# Estimates from a network trained on simulations for possibly hypothetical materials

ML-r2SCAN gives the (010) face of Bi₁₅NiO₃₂ in Cm a specific surface energy of 0.6 J/m2.
ML-r2SCAN gives amorphous ZrO₂ covered by Hf₃La, interfacial oxygen 2 nm⁻² (remark: a learned potential made the glass) a work of adhesion W_ad for rigid separation of 4.0 J/m2.